All results below come from a machine-learned surrogate that estimates what the named method would give; none is a calculation or measurement. Some random noise has been added.

The interface segregation energy (referenced to the dopant inside the semiconductor, negative if the best interface site attracts it) obtained with ML-predicted r2SCAN for Au at an interstitial site at the buried interface of Os (hcp)-covered Si(111) (remark: an idealized interface) is -2.2 eV.
Our ML-predicted r2SCAN estimate of the dopant segregation energy for the S_i defect located at the SiGe(001)/Sr5Si3 boundary (remark: an idealized interface) is -6.1 eV.
Result for one Fe atom in an interstitial position at the Si(111) face beneath a layer of Rh (fcc) (remark: an idealized interface), ML-predicted r2SCAN level, interfacial dopant segregation energy: about -1.6 eV.
Here the interface segregation energy for Sb occupying one Si site at the interface that SiGe(001) forms with amorphous Hf0.9Si0.1O1.45N0.36 (remark: an idealized interface; a learned potential made the glass) is given by ML-predicted r2SCAN as -0.05 eV.
If you need the segregation energy per atom (most stable interface position minus a position inside the semiconductor) for CaAl2 on Si(111) with Ga at a site normally held by Si at the interface (remark: an idealized interface), ML-predicted r2SCAN gives -0.7 eV.
Property: interface segregation energy (referenced to the dopant inside the semiconductor, negative if the best interface site attracts it); system: the amorphous HfTiO4/Si(001) interface with In at a site normally held by Si (remark: an idealized interface; a learned potential made the glass); ML-predicted r2SCAN value: about -0.12 eV.
The dopant segregation energy (best interface site relative to the semiconductor interior, negative if the interface is preferred) that ML-predicted r2SCAN assigns to substitutional Bi placed at the Pd5In3-on-Si(111) interface (remark: an idealized interface) is -1.1 eV.
For the Be_Si substitutional defect at an interface site in the Rh2Sb/Si(001) stack (remark: an idealized interface), the dopant segregation energy (best interface site relative to the semiconductor interior, negative if the interface is preferred) expected from ML-predicted r2SCAN is about -1.20 eV.
The ML-predicted r2SCAN value of the energy of segregation (dopant at the optimal interface site minus dopant in the semiconductor) for the B_Ge substitutional defect at the buried interface of ZrSi2-covered Ge(001) (remark: an idealized interface) is about -1.1 eV.
ML-predicted r2SCAN segregation energy (minimum dopant energy over interface sites minus its energy within the semiconductor) for interstitial vanadium sitting between the Sb film and the Ge(001) surface (remark: an idealized interface): -1.75 eV.
For one Au atom in an interstitial position at the interface between Os and SiGe(001) (remark: an idealized interface), the best-site segregation energy (interface minus semiconductor interior) expected from ML-predicted r2SCAN is -2.54 eV.
Modelling the Hf_i defect placed at the Yb3Si5-on-SiGe(001) interface (remark: an idealized interface) with ML-predicted r2SCAN, one finds that the minimum segregation energy (interface minus semiconductor interior, at the most favourable site) is -1.8 eV.
What does ML-predicted r2SCAN give for the segregation energy per atom (most stable interface position minus a position inside the semiconductor) of the Cr_i defect at the interface of Au on Si(111) (remark: an idealized interface)? about -1.20 eV.
